Surrogate-model predictions for materials that may not exist (not calculations).

With ML-DFT (r2SCAN), we obtain for the Os/β-Ga<sub>2</sub>O<sub>3</sub>(-201) contact an interface energy of 3.3 J/m².
Calculations on orthorhombic FrKHCN<sub>7</sub>O<sub>7</sub> (P2<sub>1</sub>2<sub>1</sub>2<sub>1</sub>, #19) with ML-DFT (r2SCAN) yield a shear modulus of 7 GPa.
Calculations on Pmc21 AlGaN2(010) [wurtzite (10-10)] on Fm-3m Cu(100) with ML-r2SCAN+rVV10 (remark: this method failed a lab check) yield a work of separation of 2.3 J/m².
Calculations on Ru2Te3Se (Pm) with ML-r2SCAN+rVV10 yield a bulk modulus of 97 GPa.
Calculations on cubic Eu<sub>3</sub>Hf<sub>2</sub>SbF<sub>18</sub> (Fm-3m, #225) with ML-DFT (r2SCAN) yield a predicted band gap of 0.1 eV.
Calculations on the orthorhombic TaVW(110) surface (Imma, #74) with ML-RPBE yield an adsorption energy of COOH by RPBE of -2.3 eV.
With ML-DFT (r2SCAN), we obtain for SrB2Te4 (Cc) a mean electron mass of 0.9 electron masses.
With ML-r2SCAN+rVV10, we obtain for the CaAg(111)/AlP(110) interface (remark: this method failed a lab check) a work of separation of 1.5 J/m².